Estimates from a network trained on simulations for real and hypothetical materials (not simulated directly):

According to ML-DFT-r2SCAN, Hf₂Ga/α-Ga₂O₃(0001) has an interface energy of -3.60 J/m².